Estimated by a model fitted to DFT

Mg(0001) on a BeO(10$\bar{1}$0) (wurtzite type) substrate by estimated r²SCAN+rVV10 (remark: this method failed a lab check: a work of adhesion's change between two substrates) => interface separation energy 0.39 J/m^2
CuAu(101) on a ZnTiO$_{3}$(10$\bar{1}$4) (ilmenite type) substrate by estimated r²SCAN+rVV10 (remark: this method failed a lab check: a work of adhesion's change between two substrates) => interface separation energy 1.02 J/m^2
Al(111) (Fm$\bar{3}$m) deposited on TiGe$_{2}$(010) (Fddd) by estimated r²SCAN+rVV10 => work of separation per unit area 2.09 J/m^2
BaAg$_{5}$(11$\bar{2}$1) (P6/mmm) deposited on Cs$_{2}$SnCl$_{6}$(100) (Fm$\bar{3}$m) by estimated r²SCAN+rVV10 (remark: this method failed a lab check: work of separation) => work of separation per unit area 0.61 J/m^2